{"compound": "LiCrZrS4", "space_group": "Cm", "method": "ML-r²SCAN shifted to the HSE06 gap", "589 nm refractive index": 3.29}
{"compound": "Lu2Al3Zn6Co5O21", "space_group": "I212121", "method": "ML-r²SCAN+U shifted to the HSE06 gap", "589 nm refractive index": 2.12}
{"compound": "TlReH2Cl8", "space_group": "Cm", "method": "ML-r²SCAN+rVV10 shifted to the HSE06 gap", "589 nm refractive index": 2.15}
{"compound": "BiAsSeBr", "space_group": "P21/c", "method": "ML-r²SCAN+rVV10 shifted to the HSE06 gap", "589 nm refractive index": 3.80}
{"compound": "Rb3InCe2Se6", "space_group": "P21/m", "method": "ML-r²SCAN+rVV10 shifted to the HSE06 gap", "589 nm refractive index": 2.29}
{"compound": "Na2Sr(CO3)2", "space_group": "R-3", "method": "ML-r²SCAN shifted to the HSE06 gap", "589 nm refractive index": 1.56}
{"compound": "Na2UTeO6", "space_group": "I-42m", "method": "ML-r²SCAN+U shifted to the HSE06 gap", "589 nm refractive index": 2.17}
{"compound": "LiAg2Br3", "space_group": "I4/mmm", "method": "ML-r²SCAN+rVV10 shifted to the HSE06 gap", "589 nm refractive index": 2.15}
{"compound": "Zn2BeMoN4", "space_group": "Pmn21", "method": "ML-r²SCAN shifted to the HSE06 gap", "589 nm refractive index": 2.73}
{"compound": "Ba2FeTi2O7", "space_group": "P21212", "method": "ML-r²SCAN+U shifted to the HSE06 gap", "589 nm refractive index": 2.26}
{"compound": "Sc2TeSe2", "space_group": "R-3m", "method": "an ML model of an independent-particle absorption spectrum (r²SCAN, shifted to HSE06's gap)", "589 nm refractive index": 3.65}
{"compound": "Ra6NdSm2Pa3O18", "space_group": "Fm-3m", "method": "ML-r²SCAN shifted to the HSE06 gap", "589 nm refractive index": 1.98}
{"compound": "SnB2Se4", "space_group": "Cccm", "method": "ML-r²SCAN shifted to the HSE06 gap", "589 nm refractive index": 3.56}
{"compound": "C12H16FeN6O2Cl2", "space_group": "P-1", "method": "ML-r²SCAN+rVV10 shifted to the HSE06 gap", "589 nm refractive index": 1.82}
{"compound": "Cd2Ta2O7", "space_group": "Cmcm", "method": "ML-r²SCAN shifted to the HSE06 gap", "589 nm refractive index": 2.18}
{"compound": "Mo3Se2S4", "space_group": "P3m1", "method": "ML-r²SCAN+rVV10 shifted to the HSE06 gap", "589 nm refractive index": 4.34}
{"compound": "K2BeO2", "space_group": "P21/c", "method": "ML-r²SCAN shifted to the HSE06 gap", "589 nm refractive index": 1.61}
{"compound": "Rb3BaCa2H9", "space_group": "P-3m1", "method": "ML-r²SCAN shifted to the HSE06 gap", "589 nm refractive index": 1.76}
{"compound": "Y3VO5(OH)3", "space_group": "P21/m", "method": "ML-r²SCAN+U shifted to the HSE06 gap", "589 nm refractive index": 1.90}
{"compound": "Ag3NbTe4", "space_group": "P-43m", "method": "ML-r²SCAN+rVV10 shifted to the HSE06 gap", "589 nm refractive index": 3.62}
{"compound": "KNSeO3F4", "space_group": "Pmn21", "method": "ML-r²SCAN shifted to the HSE06 gap", "589 nm refractive index": 1.56}
{"compound": "Tl2SiS3", "space_group": "P-1", "method": "ML-r²SCAN+rVV10 shifted to the HSE06 gap", "589 nm refractive index": 2.76}
{"compound": "ScB3S6", "space_group": "P31c", "method": "ML-r²SCAN+rVV10 shifted to the HSE06 gap", "589 nm refractive index": 2.66}
{"compound": "Rb2Sc2Sb3PS12", "space_group": "P-1", "method": "ML-r²SCAN+rVV10 shifted to the HSE06 gap", "589 nm refractive index": 2.65}